Neural-network predictions for known or invented materials (not calculations):

NASICON-type silver zirconium phosphate; ML-r2SCAN meta-GGA; static dielectric constant κ 12